These calculated values have been blurred a little, so none is exact

1. 4H-SiC (space group P63mc), Mg on Si's site next to Ti on Si's site: approximate hybrid DFT (HSE06) E_bind for Mg_Si⁻ + Ti_Si⁰ -> (Mg_Si–Ti_Si)⁻ (energy released on pairing) 0.29 eV
2. orthorhombic HfO₂ (hafnium(IV) oxide) (space group Pca2₁), substitutional Ta on the Hf site next to substitutional Si on the Hf site: approximate hybrid DFT (HSE06) E_bind for Si_Hf²⁻ + Ta_Hf⁰ -> (Si_Hf–Ta_Hf)²⁻ (energy released on pairing) 0.32 eV